| Formula | Space group | System | Theory | Remark | Result |
|---|---|---|---|---|---|
| CaCuAs | P6_3/mmc, #194 | calcium-site vacancy, in the growth that favours it most | ML-r2SCAN+rVV10 with HSE06 band edges | further charges may be stable | formation energy with the Fermi level at midgap -0.21 eV |
| GaMoF6 | R-3, #148 | manganese substituting for gallium, in the growth that favours it most | ML-r2SCAN with HSE06 band edges | further charges may be stable | formation energy with the Fermi level at midgap 0.07 eV |
| GePtSe | P2_1, #4 | selenium-site vacancy, in the growth that favours it most | ML-r2SCAN with HSE06 band edges | further charges may be stable | formation energy with the Fermi level at midgap 1.92 eV |
| ordered Ba0.25Sr0.75F2 | Pm-3m, #221 | interstitial fluorine, in the growth that favours it most | ML-r2SCAN with HSE06 band edges | further charges may be stable | formation energy with the Fermi level at midgap -1.14 eV |
| CaCd3Se4 | Pmn2_1, #31 | selenium-on-calcium antisite defect, in the growth that favours it most | ML-r2SCAN+rVV10 with HSE06 band edges | further charges may be stable | formation energy with the Fermi level at midgap 1.20 eV |
| Sb2SSe2 | R3m | Se vacancy, in the growth that favours it most | ML-r2SCAN+rVV10 with HSE06 band edges | further charges may be stable | formation energy with the Fermi level at midgap 0.73 eV |
| Rb3Sb | P6_3/mmc, #194 | nitrogen substituting for antimony, in the growth that favours it most | ML-r2SCAN+rVV10 with HSE06 band edges | further charges may be stable | formation energy with the Fermi level at midgap 1.91 eV |
| MgP2 | Pna2_1, #33 | selenium substituting for phosphorus | an ML model of the study of a defect (r2SCAN, against HSE06's band edges) | further charges may be stable | formation energy of the defect with the Fermi level at mid-gap, under growth conditions that favour it 1.85 eV |
| ScAl3O6 | P-1, #2 | scandium-on-aluminum antisite defect, in the growth that favours it most | ML-r2SCAN with HSE06 band edges | further charges may be stable | formation energy with the Fermi level at midgap 0.58 eV |
| Ca2TiO4 | Pbam, #55 | nitrogen substituting for oxygen, in the growth that favours it most | ML-r2SCAN with HSE06 band edges | further charges may be stable | formation energy with the Fermi level at midgap 1.71 eV |
| ScNbO4 | P2/c, #13 | interstitial scandium, in the growth that favours it most | ML-r2SCAN with HSE06 band edges | further charges may be stable | formation energy with the Fermi level at midgap -0.50 eV |
| Sr3AsN | Imma, #74 | strontium-site vacancy, in the growth that favours it most | ML-r2SCAN with HSE06 band edges | further charges may be stable | formation energy with the Fermi level at midgap 1.95 eV |
| BaBi2Ta2O9 | Cmc2_1, #36 | barium-on-bismuth antisite defect | an ML model of the study of a defect (r2SCAN, against HSE06's band edges) | further charges may be stable | formation energy of the defect with the Fermi level at mid-gap, under growth conditions that favour it 0.66 eV |
| Y2S3 | Fddd, #70 | neodymium substituting for yttrium, in the growth that favours it most | ML-r2SCAN+rVV10 with HSE06 band edges | further charges may be stable | formation energy with the Fermi level at midgap 0.26 eV |
| ZnZrO3 | P2_1, #4 | iron substituting for zinc | an ML model of the study of a defect (r2SCAN+rVV10, against HSE06's band edges) | further charges may be stable | formation energy of the defect with the Fermi level at mid-gap, under growth conditions that favour it -0.14 eV |
| BAsS3 | C2/m, #12 | sulfur-on-boron antisite defect, in the growth that favours it most | ML-r2SCAN+rVV10 with HSE06 band edges | further charges may be stable | formation energy with the Fermi level at midgap 1.91 eV |
| SrZnO2 | P3121 | interstitial Sr, in the growth that favours it most | ML-r2SCAN with HSE06 band edges | further charges may be stable | formation energy with the Fermi level at midgap 1.69 eV |
| Ba3(BO3)As | P6_3/mmc, #194 | beryllium substituting for boron, in the growth that favours it most | ML-r2SCAN with HSE06 band edges | further charges may be stable | formation energy with the Fermi level at midgap 0.02 eV |
| Ga3GeSbAs2 | Imm2 | N on As's site, in the growth that favours it most | ML-r2SCAN+rVV10 with HSE06 band edges | further charges may be stable | formation energy with the Fermi level at midgap 1.86 eV |
| Y3AsTe3 | C2/c, #15 | yttrium-site vacancy, in the growth that favours it most | ML-r2SCAN with HSE06 band edges | further charges may be stable | formation energy with the Fermi level at midgap 2.43 eV |
| Ba3Sc2P4 | Pmc21 | Sn on Sc's site, in the growth that favours it most | ML-r2SCAN+rVV10 with HSE06 band edges | further charges may be stable | formation energy with the Fermi level at midgap 0.52 eV |
| InSiP3 | Pnma, #62 | carbon substituting for phosphorus, in the growth that favours it most | ML-r2SCAN with HSE06 band edges | further charges may be stable | formation energy with the Fermi level at midgap 1.88 eV |
| BaLaCuTe3 | Cmcm, #63 | hydrogen interstitial | an ML model of the study of a defect (r2SCAN, against HSE06's band edges) | further charges may be stable | formation energy of the defect with the Fermi level at mid-gap, under growth conditions that favour it 1.77 eV |
| Sr2AlRuO6 | Fm-3m, #225 | interstitial strontium, in the growth that favours it most | ML-r2SCAN with HSE06 band edges | further charges may be stable | formation energy with the Fermi level at midgap 6.52 eV |